# Machine-learning estimates for materials that may not exist (not first-principles results)

[ML-r2SCAN+U+rVV10] LiTlMnCl6 (P312): distance to the next valence band of its spin = 0.02 eV
[ML-DFT-r2SCAN] AcPdPO (P4/nmm): states at the Fermi level = 0.37 per eV per atom